Surrogate-model predictions

{"compound": "monoclinic BaBiO3(111)/tetragonal CuInTe2(110) stack", "method": "ML-predicted r2SCAN+rVV10", "work of separation [J/m²]": 1.13}
{"compound": "hexagonal TaSi2(10-10)/trigonal CdAs2O6(10-10) stack", "method": "ML-predicted r2SCAN+rVV10", "remark": "this method failed a lab check: work of separation", "work of separation [J/m²]": 3.19}
{"compound": "tetragonal ZnSiAs2(100)/tetragonal CaGeN2(001) stack", "method": "ML-predicted r2SCAN+rVV10", "work of separation [J/m²]": 1.43}
{"compound": "tetragonal SrZnF4(112)/InSe(0001) (P-6m2) stack", "method": "ML-predicted r2SCAN+rVV10", "work of separation [J/m²]": 0.34}
{"compound": "rhombohedral Ni3S2(10-11)/cubic Ir(100) stack", "method": "ML-predicted r2SCAN+rVV10", "work of separation [J/m²]": 3.14}
{"compound": "rhombohedral Ti2O3(0001)/monoclinic NbAs2(10-1) stack", "method": "ML-predicted r2SCAN+rVV10", "work of separation [J/m²]": 1.91}
{"compound": "cubic Cu(111)/tetragonal CoPt(100) stack", "method": "ML-predicted r2SCAN+rVV10", "work of separation [J/m²]": 3.68}
{"compound": "monoclinic Ni3Sn4(001)/tetragonal AcOCl(001) stack", "method": "ML-predicted r2SCAN+rVV10", "remark": "this method failed a lab check: work of separation", "work of separation [J/m²]": 0.42}